Estimated by a model fitted to DFT

zinc-blende GaP in F-43m, cubic, interstitial Mn atom complexed with a vacancy on the P sublattice
functional: estimated HSE06 hybrid DFT
binding energy (positive if they attract) (between neutral defects): 2.45 eV

3C-SiC in F-43m, cubic, interstitial Ni atom complexed with a Ge atom occupying a Si lattice site
functional: surrogate HSE06 hybrid DFT
remark: shallow levels aren't counted
transition level above valence band (+1/0): 0.92 eV